Properties predicted by machine learning (not simulated directly)

formula  method  remark  static dielectric constant
amorphous La55Y32Si13 oxide  ML-r²SCAN  a learned potential made the glass  21
glassy Mg0.63C0.37 (2.414 g/cm3)  ML-r²SCAN  a learned potential made the glass  14
Si0.53Zn0.27Sn0.2O1.73 glass  ML-r²SCAN  a learned potential made the glass  8
silicon-boron-nitrogen-hydrogen glass (16 at.% Si, 21 at.% B, 45 at.% N and 18 at.% H, 2.156 g/cm3)  ML-r²SCAN  a learned potential made the glass  5.7